Crystal	Symmetry	System	Method	Remark	Midgap formation energy [eV]
sodium lanthanum disulfide	No. 115	La-on-Na antisite defect, Δμ at the growth limit of lowest defect ΔH_f	ML-r²SCAN with HSE06 band edges	further charges may be stable	-1.7